# Approximate values from a learned model for materials that may not exist

Y3Rh2OIn3 in P2_1, No. 4 / ML-DFT-r2SCAN (remark: probably metallic, and in good metals electrons carry most of the heat) / minimum lattice thermal conductivity: 0.633 W/(m K)
C12H8MnN6O5 in P-1, No. 2 / ML-r²SCAN+rVV10 / minimum lattice thermal conductivity: 1.10 W/(m K)
Sn3NiMn2S6F3 in P-42m, No. 111 / ML-DFT-r2SCAN / minimum lattice thermal conductivity: 0.669 W/(m K)
InPtSi2 in P-1, No. 2 / ML-DFT-r2SCAN (remark: probably metallic, and in good metals electrons carry most of the heat) / minimum lattice thermal conductivity: 0.718 W/(m K)
BiY3Te in Cmcm, No. 63 / ML-DFT-r2SCAN (remark: probably metallic, and in good metals electrons carry most of the heat) / minimum lattice thermal conductivity: 0.486 W/(m K)
Sc4GeTeAsP in P4/nmm, No. 129 / ML-DFT-r2SCAN (remark: probably metallic, and in good metals electrons carry most of the heat) / minimum lattice thermal conductivity: 0.88 W/(m K)
Sc4C2SbSe in P-6m2 / ML-DFT-r2SCAN (remark: probably metallic, and in good metals electrons carry most of the heat) / minimum lattice thermal conductivity: 1.20 W/(m K)
Au3NiYLi3O2 in C2/m, No. 12 / ML-r²SCAN+rVV10 (remark: probably metallic, and in good metals electrons carry most of the heat) / minimum lattice thermal conductivity: 0.739 W/(m K)
LaGe in Cmcm / ML-DFT-r2SCAN (remark: probably metallic, and in good metals electrons carry most of the heat) / minimum lattice thermal conductivity: 0.559 W/(m K)
PdZnTeO6 in P-31c, No. 163 / ML-DFT-r2SCAN / minimum lattice thermal conductivity: 1.36 W/(m K)
GaAsSe3S in P1, No. 1 / ML-r²SCAN+rVV10 / minimum lattice thermal conductivity: 0.444 W/(m K)
BaOSn in P4/nmm, No. 129 / ML-DFT-r2SCAN (remark: probably metallic, and in good metals electrons carry most of the heat) / minimum lattice thermal conductivity: 0.454 W/(m K)
VCa2O4Br in Pbcm, No. 57 / ML-DFT-r2SCAN / minimum lattice thermal conductivity: 1.01 W/(m K)
Pd2RuCo in Fm-3m, No. 225 / ML-DFT-r2SCAN (remark: probably metallic, and in good metals electrons carry most of the heat) / minimum lattice thermal conductivity: 1.03 W/(m K)
La5As4S in I4/mmm, No. 139 / ML-r²SCAN+rVV10 (remark: probably metallic, and in good metals electrons carry most of the heat) / minimum lattice thermal conductivity: 0.609 W/(m K)
Sn4AgMn2 in R-3m, No. 166 / ML-DFT-r2SCAN (remark: probably metallic, and in good metals electrons carry most of the heat) / minimum lattice thermal conductivity: 0.549 W/(m K)
Pu2CsO6 in Imma, No. 74 / ML-r²SCAN+U / minimum lattice thermal conductivity: 0.673 W/(m K)
Ni2DyP2 in I4/mmm, No. 139 / ML-DFT-r2SCAN (remark: probably metallic, and in good metals electrons carry most of the heat) / minimum lattice thermal conductivity: 1.22 W/(m K)
ThNI in P4/nmm / ML-r²SCAN+rVV10 / minimum lattice thermal conductivity: 0.442 W/(m K)
Y3O3PdZn2 in P-62m, No. 189 / ML-DFT-r2SCAN (remark: probably metallic, and in good metals electrons carry most of the heat) / minimum lattice thermal conductivity: 0.95 W/(m K)
CaBa5Si6 in Pnma, No. 62 / ML-DFT-r2SCAN (remark: probably metallic, and in good metals electrons carry most of the heat) / minimum lattice thermal conductivity: 0.506 W/(m K)
Ga4Ba3AuY2 in Imm2, No. 44 / ML-DFT-r2SCAN (remark: probably metallic, and in good metals electrons carry most of the heat) / minimum lattice thermal conductivity: 0.384 W/(m K)
ZnAl3O in Pmmm, No. 47 / ML-DFT-r2SCAN (remark: probably metallic, and in good metals electrons carry most of the heat) / minimum lattice thermal conductivity: 1.26 W/(m K)
RuMg2Sc3 in P4/mmm, No. 123 / ML-DFT-r2SCAN (remark: probably metallic, and in good metals electrons carry most of the heat) / minimum lattice thermal conductivity: 0.87 W/(m K)